This document contains no calculations or measurements, only machine-learned estimates of what each named method would give. Some random noise has been added.

For a defect pair of a Br atom occupying a Si lattice site and a Mn atom occupying a Ge lattice site in zinc-blende Si<sub>0.5</sub>Ge<sub>0.5</sub> (atomically ordered alloy), the pairing energy for neutral pair from neutral constituents (positive if bound) expected from surrogate HSE06 is 2.07 eV.
Note on interstitial lithium bound to a vacancy whose nearest neighbours include three As in diamond cubic Si (Fd-3m) (remark: all defects neutral): binding energy of the added interstitial with surrogate HSE06 is 2.0 eV.
Estimated binding energy (energy released on pairing) for neutral pair from neutral constituents for Mg on Si's site next to Nb on Ge's site in zinc-blende SiGe (F-43m, an ordered alloy) (surrogate HSE06): 1.8 eV.
With surrogate HSE06, the complex binding energy (> 0 is attractive) for neutral pair from neutral constituents for the complex formed by a Bi dopant on a Si site and a Hf dopant on a Ge site in zincblende Si0.5Ge0.5 (an ordered alloy) is 1.6 eV.
For the incremental binding energy (separate cluster and interstitial minus the combined complex, all neutral) for the Cu_i defect added to a vacant site bordered by one Zn in substitutional positions in diamond-cubic Ge (Fd-3m), the surrogate HSE06 value is 3.06 eV.
The surrogate HSE06 result for the interstitial binding energy (relative to the existing neutral cluster and a distant neutral interstitial, positive if bound) of interstitial tantalum trapped by a vacancy with two Sn on neighbouring lattice sites in silicon-I is about 2.4 eV.
The surrogate HSE06 value of the pair binding energy (neutral pair from neutral constituents, energy released on pairing) for a cadmium dopant on a germanium site complexed with a bromine dopant on a germanium site in zinc-blende SiGe (an ordered alloy) is 1.7 eV.
System: the defect in diamond cubic silicon (Fd-3m, no. 227) made by adding silver at an interstitial site to a single SnV defect; functional: surrogate HSE06; sequential binding energy (energy with which the preformed neutral cluster holds one further neutral interstitial): 3.5 eV.
The value we adopt for the surrogate HSE06 incremental interstitial binding energy of Si-I containing the B_i defect attached to a complex of one vacancy and four Sb on adjoining lattice sites (remark: all defects neutral) is 4.06 eV.
